Machine-learning estimates, not calculations

[estimated r2SCAN] α-Al2O3, Pd interstitial in charge state +3: long-range migration barrier = 3.21 eV
[ML-HSE06] zinc-blende InP, Ge_In-N_i complex (remark: shallow levels aren't counted): transition level above valence band (+2/+1) = 0.12 eV
[estimated r2SCAN] ZrSiO4 in I41/amd, interstitial C atoms in charge state -2, zircon-type: diffusion barrier = 1.29 eV
[surrogate HSE06] β-Ga2O3, Mo on Ga's site next to Sn on Ga's site: reaction energy gain for Mo_Ga(+1) + Sn_Ga(+1) → Mo_Ga–Sn_Ga(+2) = -0.37 eV
[estimated HSE06] zinc-blende CdTe in F-43m, Ta_Cd substitution next to a K atom at an interstitial site: complex binding energy with E_F at the conduction band's bottom = -0.24 eV
[surrogate HSE06] wurtzite AlN, nearest-neighbor pair of S substituting for N and P on the N site: charge-neutral pair binding energy = 0.03 eV
[ML-HSE06] hexagonal La2O3 in P-3m1, C_La-Sn_La complex: binding energy associated with C_La(+4) + Sn_La(+1) → C_La–Sn_La(+5) = 0.42 eV
[surrogate r2SCAN] bulk hexagonal BN, Ru(i) in charge state +2: energy barrier for diffusion (excluding formation) = 0.81 eV
[estimated r2SCAN] ZrN in Fm-3m, Si migration by the vacancy mechanism, rock-salt, on N's site, paired with a vacancy of N: migration barrier = 4 eV
[ML-predicted HSE06] monoclinic HfO2 in P21/c, Cr_i defect and Lu at a site normally held by Hf side by side (remark: shallow levels aren't counted): transition level above valence band (-2/-3) = 5.67 eV
[surrogate r2SCAN] SiC in F-43m, Co on the C site paired with a C vacancy [+1], 3C: migration energy = 5.76 eV
[ML-predicted HSE06] wurtzite GaN, interstitial Fe next to interstitial Mn: binding energy (positive if they attract) (between neutral defects) = 0.64 eV
[surrogate HSE06] In2O3 in Ia-3, diffusing P interstitials in the +1 charge state, bixbyite: migration enthalpy = 1.61 eV
[estimated HSE06] silicon, vacancy-mediated Ag_Si (V_Si partner), q = -1: migration barrier = 2 eV
[estimated HSE06] bulk 2H-MoS2, one P atom in place of a host S atom as a nearest neighbour of the Sb-on-Mo substitution: neutral complex dissociation energy = 0.15 eV
[ML-estimated HSE06] alpha-quartz SiO2 in P3221, N replacing an O atom next to a Sb_Si substitution (remark: shallow levels aren't counted): 0/-2 level relative to the VBM = 6.3 eV
[ML-HSE06] rhombohedral LaAlO3, nearest-neighbor pair of Y substituting for La and B on the Al site: energy gain upon B_Al(+1) + Y_La(0) → B_Al–Y_La(+1) = 0.05 eV
[estimated HSE06] zinc-blende ZnSe, F_Se-H_i complex: binding energy evaluated at the valence band's top = 0.35 eV
[estimated HSE06] InGaZnO4 in P2/m, In on Zn's site next to Zn on Ga's site, an ordered alloy (remark: shallow levels aren't counted): (+1/0) level measured from the valence band maximum = 0.21 eV
[estimated HSE06] 2H-WS2, Ge on W's site next to interstitial Cl: fixed-charge binding energy (q = -1) = 1.61 eV
[ML-HSE06] cubic GaSb, Li replacing a Ga atom next to Si in place of one Ga atom: binding energy for Li_Ga(-2) + Si_Ga(+1) → Li_Ga–Si_Ga(-1) = 0.46 eV
[estimated HSE06] HfZrO4 in Pc, substitutional Re on the Zr sublattice paired with a Ti_Hf substitution, an ordered alloy (remark: shallow levels aren't counted): ε(+1/0) above the valence band maximum = 3.55 eV
[estimated HSE06] MgO in Fm-3m, single In atom replacing Mg directly beside one F atom in an interstitial position (remark: shallow levels aren't counted): transition level for +2/+1 relative to the VBM = 0.16 eV
[estimated HSE06] rutile SnO2, first-neighbour pair formed by Ti at a site normally held by Sn and the W-on-Sn substitution: binding energy of the complex formed via Ti_Sn(0) + W_Sn(0) → Ti_Sn–W_Sn(0) = 0.12 eV